Surrogate-model predictions

At the ML-estimated HSE06 hybrid DFT level, a Mg atom occupying a Mo lattice site adjacent to a F atom occupying a S lattice site (MgMo–FS) in molybdenite (moly disulfide) (No. 194) shows a binding energy of the complex for Fermi level at the conduction band minimum (positive = bound) of 1.41 eV.
At the estimated HSE06 hybrid DFT level, a Zn atom occupying an In lattice site adjacent to a Cl atom occupying an O lattice site (ZnIn–ClO) in c-diindium trioxide shows a binding energy of the complex for Cl(O)^+ + Zn(In)^+ -> (Cl(O)-Zn(In))^2+ (positive = bound) of 0.24 eV.
According to ML-predicted HSE06 hybrid DFT, Cl on N's site next to interstitial Na in wurtzite GaN (P63mc) has a binding energy of the complex for Cl(N)^0 + Na(i)^+ -> (Cl(N)-Na(i))^+ (positive = bound) of 0.16 eV.
At the ML-HSE06 hybrid DFT level, an interstitial H atom adjacent to an Al atom occupying an In lattice site (H(i)–Al(In)) in zinc-blende indium monophosphide (No. 216) shows a binding energy of the complex for neutral pair from neutral constituents (positive = bound) of 0.15 eV.